Surrogate-model predictions for materials that may not exist

[ML-r2SCAN with spin–orbit coupling] BrClFeHI2 [P-1, No. 2]: r2SCAN gap with the coupling = 0.91 eV
[ML-r2SCAN+rVV10] N-terminated TaN(10−12) (tungsten carbide structure) with a W(110) overlayer: spacing = 1.40 Å